Machine-learning estimates, not calculations

Calculations on an YIr2(111) [Fd-3m]/Pd13Te3(111) [Fd-3m] junction with ML-estimated r²SCAN+rVV10 yield a work of separation of 3.81 J/m².

With ML-estimated r²SCAN+rVV10, we obtain for a Zr9S2(101) [I41/amd]/NiAs(10-10) [P63/mmc] junction a work of separation of 3.6 J/m².